Estimated by a model fitted to DFT

Calculations on the +1 state of the interstitial N atom in HfO2 [P21/c] (monoclinic) with surrogate r2SCAN yield a kinetic barrier to long-range diffusion of 2.38 eV.